compound, theory, valence band offset ΔE_v (positive if lower in LaLuO3) [eV]
Fm-3m LaN(100) on Pnma LaLuO3(100), ML-r²SCAN+rVV10 with HSE06 band edges, 2.72